Properties predicted by machine learning for possibly hypothetical materials (not simulated directly):

[ML-r2SCAN with HSE06 band edges] MgTb2S4 [Fd-3m], V_Mg (remark: further charges may be stable; 4f levels left out): transition level ε(0/-) measured from the VBM = 0.76 eV